NiPt2Pd (space group R-3m) / ML-DFT (r2SCAN) / L* value: 86.9
La4ZnIn3 (space group P4/mmm) / ML-DFT (r2SCAN) / L* value: 81.8
SnZnCuCo (space group F-43m) / ML-DFT (r2SCAN) / L* value: 77.0
LiZn9Ag2Ge3 (space group P-3m1) / ML-DFT (r2SCAN) / L* value: 86.5
ZnNi3Hf2 (space group P4mm) / ML-DFT (r2SCAN) / L* value: 74.6
In6SrBa (space group P-6m2) / ML-DFT (r2SCAN) / L* value: 83.9
Ag11Cu2Al2SrBa4 (space group I-4) / ML-DFT (r2SCAN) / L* value: 82.6
Au3Zr5P (space group P63/mcm) / ML-DFT (r2SCAN) / L* value: 77.7
Ga2AgSc2 (space group C2/m) / ML-DFT (r2SCAN) / L* value: 74.2
Ba2YTePd6 (space group P42/mnm) / ML-DFT (r2SCAN) / L* value: 72.7
AlAuZn2La4 (space group R-3m) / ML-DFT (r2SCAN) / L* value: 82.8
Y2NiSbP5 (space group P1) / ML-DFT (r2SCAN) / L* value: 73.5
Ir4RuSc5 (space group P4/mmm) / ML-DFT (r2SCAN) / L* value: 76.4
SnGa4Pt3La2 (space group P-4m2) / ML-DFT (r2SCAN) / L* value: 77.7
Rh20OsCo3VTi3 (space group C2/m) / ML-DFT (r2SCAN) / L* value: 87.3
ZnRh3Y3 (space group Cmcm) / ML-DFT (r2SCAN) / L* value: 76.6